Output of a DFT surrogate for possibly hypothetical materials:

With ML-r2SCAN+rVV10, we obtain for Si3As2S3 (P-1) a mh* of 1.3 m0. With ML-r2SCAN, we obtain for Na3NbO6Sr2 (P-1) a mh* of 8 m0. With ML-r2SCAN, we obtain for NaLa(SO4)2·H2O (P3121) a mh* of 12 m0. With ML-r2SCAN+U, we obtain for Ho2NiO4 (I4/mmm) a mh* of 0.9 m0. With ML-r2SCAN, we obtain for IrKO6Te (P312) a mh* of 4 m0. With ML-r2SCAN+rVV10, we obtain for H6N2O3PbSn6 (P21/c) a mh* of 1.1 m0. With ML-r2SCAN+rVV10, we obtain for C12H34Cl2N2O2 (P-1) a mh* of 12 m0. With ML-r2SCAN+rVV10, we obtain for C12H23BrO3 (P-1) a mh* of 16 m0. With ML-r2SCAN+rVV10, we obtain for Ba2Cs7PaSe16Th4 (C2/m) a mh* of 2.4 m0. Calculations on Cl4GaIn (Pnma) with ML-r2SCAN+rVV10 yield a mh* of 2.7 m0. With ML-r2SCAN+rVV10, we obtain for Ba2Sb2SeSr2 (I4/mmm) a mh* of 0.6 m0. Calculations on Ba2CdTe3 (Pnma) with ML-r2SCAN+rVV10 yield a mh* of 0.8 m0. Calculations on CdRh2Se4 (Fd-3m) with ML-r2SCAN yield a mh* of 2.2 m0. With ML-r2SCAN+rVV10, we obtain for C4N2O13Sr2Tl12 (P-1) a mh* of 2.2 m0. With ML-r2SCAN+rVV10, we obtain for Br6Na2TlY (R3) a mh* of 2.5 m0. With ML-r2SCAN+rVV10, we obtain for Hg2Li3Rb5S2Se4 (P-3m1) a mh* of 1.7 m0. Calculations on B4Ge4O50Sb12Ti3 (P-1) with ML-r2SCAN yield a mh* of 4 m0. Calculations on Br6Cs2Tc (Fm-3m) with ML-r2SCAN+rVV10 yield a mh* of 2.5 m0. Calculations on B2CoGaO6 (R-3) with ML-r2SCAN+U yield a mh* of 2.8 m0. With ML-r2SCAN, we obtain for Sr3(BO3)2 (P-1) a mh* of 4 m0. Calculations on MgSc2Co2O8 (C2/c) with ML-r2SCAN+U yield a mh* of 4 m0. With ML-r2SCAN, we obtain for Ag2F12RbRh3 (R-3m) a mh* of 10 m0. With ML-r2SCAN+rVV10, we obtain for H5O4Pb2ScV (P21/c) a mh* of 14 m0. Calculations on CaCd2Sb2 (P-3m1) with ML-r2SCAN+rVV10 yield a mh* of 0.29 m0. Calculations on Na4HfZrSb4 (P21/c) with ML-r2SCAN+rVV10 yield a mh* of 0.7 m0. Calculations on Mg2Sn2SbP3 (C2) with ML-r2SCAN+rVV10 yield a mh* of 0.5 m0. With ML-r2SCAN+U, we obtain for F9MgPd2Tl3 (I4mm) a mh* of 2.6 m0. With ML-r2SCAN, we obtain for B3MgO10RbSi2 (Pmma) a mh* of 8 m0. Calculations on benitoite-type KMgO9P3 with ML-r2SCAN yield a mh* of 4 m0. With ML-r2SCAN, we obtain for AgLaO4TlZn (P-1) a mh* of 1.9 m0. Calculations on O6PPb2U (P21/c) with ML-r2SCAN+U yield a mh* of 6 m0. Calculations on In24H28F10N2S6 (P4/m) with ML-r2SCAN+rVV10 yield a mh* of 1.4 m0.